Estimates for ideal, clean interfaces

ML-r2SCAN+rVV10 run on Fm-3m CaSe(100) on P63/mmc AgAlO2(10-10) finished: separation work = 0.53 J m⁻²
ML-r2SCAN+rVV10 run on La(111) bonded to CuAl2-type Ta₂Si(101) (remark: this method has passed no lab check, and failed one on pairs that react) finished: ideal work of separation (W_sep) = 2.94 J m⁻²
ML-r2SCAN+rVV10 run on hexagonal Nb₅N₆(0001) grown on hexagonal V₂AlC(0001) finished: separation work = 2.45 J m⁻²
ML-r2SCAN+rVV10 run on trigonal SnSe₂(0001) grown on orthorhombic Cu₂HgSiSe₄(010) finished: separation work = 0.3 J m⁻²